* trigonal Li3DyP2 (#164), P interstitial, at the defect's most favorable μ limit: ML-r²SCAN+rVV10 with HSE06 band edges (remark: further charges may be stable) defect formation enthalpy with the Fermi energy at midgap 2.69 eV